All results below come from a machine-learned surrogate that estimates what the named method would give; none is a calculation or measurement. Some random noise has been added.

According to ML-predicted DFT (r2SCAN), the relaxed separation energy per unit area for a layer of La(111) on a substrate of VB(101) (CrB structure) with a sheet density of 7.9e14 boron atoms per cm² sandwiched between them (remark: not checked against measurements) equals about 3.39 J m-2.
The interfacial dopant segregation energy that ML-predicted DFT (r2SCAN) assigns to indium at a site normally held by Ge at the junction of IrGe and Ge(110) (remark: an idealized interface) is about -0.8 eV.
Entry for substitutional indium on the Si site at the plane of contact between a-HfSiO$_{4}$ and Si(001) (remark: an idealized interface; a learned potential made the glass): ML-predicted DFT (r2SCAN) segregation energy (best interface site versus semiconductor bulk, negative values favour pile-up) = about -0.08 eV.
The ML-predicted hybrid DFT (HSE06) binding energy (positive if they attract) (between neutral defects) for the Li-Li pair (Li_i–Li_Ge) in zinc-blende Si0.5Ge0.5 (long-range-ordered alloy) is about 1.91 eV.
For an extra scandium atom between lattice sites at the boundary between Si(110) and a film of YGe (remark: an idealized interface), the minimum segregation energy (interface minus semiconductor interior, at the most favourable site) at the ML-predicted DFT (r2SCAN) level of theory is about -1.9 eV.
Next is a single iron interstitial at the boundary between Si(111) and a film of CrGe (remark: an idealized interface), where ML-predicted DFT (r2SCAN) puts the interfacial dopant segregation energy at -2.0 eV.
We consider the Ag-P pair (Ag(Zr)–P(Hf)) in HZO (Pc, alloy in an ordered configuration), for which the ML-predicted hybrid DFT (HSE06) pair binding energy (isolated defects minus complex) for neutral pair from neutral constituents is 4.5 eV.
Applied to the antimony–carbon complex (Sb_O–C_O) in cubic yttrium oxide (Ia-3), ML-predicted hybrid DFT (HSE06) gives the binding energy (neutral defects, energy cost of separating the pair) as 2.0 eV.
With exchange and correlation described by ML-predicted hybrid DFT (HSE06), the interstitial detachment energy (cost of moving the added interstitial far from the cluster, all species neutral) for a dopant-vacancy complex of composition AsV in diamond cubic silicon with interstitial iron attached is about 3.86 eV.
In the case of an interface holding oxygen at 6.1 atoms per nm² between In(101) and ScPO$_{4}$(100) (zircon structure) (remark: not checked against measurements), the relaxed work of separation from ML-predicted DFT (r2SCAN) is 0.5 J m-2.
